A fitted model's guesses for materials that may not exist (not calculations)

formula; space group; system; theory; IP [eV]
(110) LiCrTiO4 surface; C2221, orthorhombic; -; ML-r2SCAN; 5.07
Zn7Ga2Te4S6; P-1; (010) surface; ML-r2SCAN; 5.78
(10-11) SrAgP surface; P63/mmc, hexagonal; -; ML-r²SCAN+rVV10; 2.67
(010) ordered Hf0.5Ti0.5O2 surface; C2/c, monoclinic; -; ML-r2SCAN; 8.15
(101) LiCu3Ga4S8 surface; P-1, triclinic; -; ML-r2SCAN; 5.15
(100) ordered Sn3As3.5P0.5 surface; C2, monoclinic; -; ML-r²SCAN+rVV10; 5.12
(21-34) Lu3AlO6 surface; R-3, rhombohedral; -; ML-r2SCAN; 4.83
(001) Sr2YTa3O11 surface; Immm, orthorhombic; -; ML-r2SCAN; 6.74
(100) BaCdO2 surface; Pnma, orthorhombic; -; ML-r2SCAN; 4.38
(01-15) K2Cu2TeS surface; R3, rhombohedral; -; ML-r2SCAN; 3.50
(01-15) Ac2SnAt2 surface; R-3m, rhombohedral; -; ML-r²SCAN+rVV10; 3.93
(0001) Pb2Bi2SnTe2Se2S2 surface; R-3m, rhombohedral; -; ML-r²SCAN+rVV10; 5.38
(010) BaGa2Cl8 surface; Pc, monoclinic; -; ML-r²SCAN+rVV10; 8.26
(011) RaTe3O7 surface; P21/c, monoclinic; -; ML-r2SCAN; 5.74
(10-3) CaNiSb2S7 surface; P21/c, monoclinic; -; ML-r²SCAN+U; 5.65
(114) Ba2CuO3 surface; Immm, orthorhombic; -; ML-r²SCAN+rVV10; 2.87
(100) Li2BeGeSe4 surface; I-4, tetragonal; -; ML-r²SCAN+rVV10; 5.98
(11-21) BaNb2O6 surface; P-31m, trigonal; -; ML-r2SCAN; 7.08
(100) Cs2Ba2TiNb2Te10 surface; Fmm2, orthorhombic; -; ML-r2SCAN; 4.57
CaPdCl4; C2/m; (100) surface; ML-r²SCAN+rVV10; 7.09
(110) Ga2CO surface; I-42d, tetragonal; -; ML-r²SCAN+rVV10; 5.51
(101) Tl2TiSe3 surface; Pnma, orthorhombic; -; ML-r2SCAN; 4.79
(120) BaGeWO6 surface; Pna21, orthorhombic; -; ML-r2SCAN; 6.49
Li4Al2Ag2BiSb3; P1; (110) surface; ML-r2SCAN; 4.19